Estimated by a model fitted to DFT

3C-SiC (space group F-43m), substitutional Be on the Si site next to Al at a site normally held by Si by ML-HSE06 (remark: shallow levels aren't counted) => ε(-1/-2) − E_V 0.92 eV
polar orthorhombic HfO2, B(Hf) diffusing via V(Hf) in charge state -5 by ML-predicted r2SCAN => activation energy for migration 2.35 eV
wurtzite GaN (space group P63mc), C_Ga-Hf_Ga complex by ML-estimated HSE06 => binding energy evaluated at the valence band's top -0.12 eV
monoclinic ZrO2 (space group P21/c), Si-on-Zr substitution as a nearest neighbour of Sn on the Zr sublattice by ML-HSE06 => neutral binding energy 0.31 eV